Machine-learning estimates, not calculations

cubic SrTl (100) on top of cubic CoGa (110) by estimated r2SCAN+rVV10 => work of separation (WoS) 2.06 J/m^2